Estimates only: a machine-learned model predicted what each named method would give, and no value below is a calculation or measurement. Some random noise has been added.

ML-estimated DFT (r2SCAN) bulk-to-interface segregation energy for an extra Mn atom between lattice sites in the interfacial region of VSi2/Ge(111) (remark: an idealized interface): about -3.7 eV.
Going by ML-estimated DFT (r2SCAN), the segregation energy (energy change on moving the dopant from inside the semiconductor to its most stable interface site) for interstitial Co at the junction of ScPt (relaxed from COD 1523662) and Si(111) (remark: an idealized interface) should be about -1.4 eV.
Here the interface segregation energy (lowest-energy interface site minus semiconductor bulk site) for substitutional Te on the Ge site at the Hf2Si/Ge(100) interface (remark: an idealized interface) is given by ML-estimated DFT (r2SCAN) as about -2.4 eV.
The segregation energy (best interface site versus semiconductor bulk, negative values favour pile-up) obtained with ML-estimated DFT (r2SCAN) for the H interstitial sitting between the HfH2 film and the Si(111) surface (remark: an idealized interface) is -1.2 eV.
The ML-estimated DFT (r2SCAN) segregation energy (negative when the best interface site is more stable than a site inside the semiconductor) for C on a host lattice site where Pt3Si meets Ge(111) (remark: an idealized interface) is about -0.1 eV.
